Task: estimate the ML-r2SCAN+rVV10 result for a (010) slab of LiCrCl₄ (lithium chromium chloride) (space group No. 14) (from the bulk band edges).
Answer: ionization potential 7.78 eV

Task: estimate the ML-r2SCAN, quasi-harmonic to first order result for CGa₂GeNb₃ (space group No. 51).
Answer: mean linear thermal expansion at 300 K by r2SCAN 8.8 10⁻⁶/K

Q: What does ML-r²SCAN give for non-crystalline Si₀.₃₉W₀.₃₅Al₀.₂₆Ox (remark: a learned potential made the glass)?
A: The static dielectric constant is 5.88.

Task: estimate the ML-r2SCAN+rVV10 with HSE06 band edges result for the cubic InP(100)/cubic Cu₃NbSe₄(100) interface.
Answer: valence offset (film less substrate) 1.01 eV

Q: What does ML-r2SCAN with hybrid band edges give for a film of a-Al₀.₅Ti₀.₅O₁.₅N₀.₁₇ on 4H-SiC (remark: a learned potential made the glass; this method failed a lab check)?
A: The electron barrier is -0.22 eV.

Q: What does ML-r2SCAN+rVV10 give for TlCd3Cl7 (space group C2/m)?
A: The mean electron effective mass is 0.68 electron masses.

Task: estimate the ML-r²SCAN result for Ba₃O₅S₂Sn₂ (space group No. 139).
Answer: electronic permittivity by r2SCAN 4.94

Task: estimate the ML-r²SCAN result for Th₈N₅ (thorium nitride) (space group No. 115).
Answer: shear modulus 48.1 GPa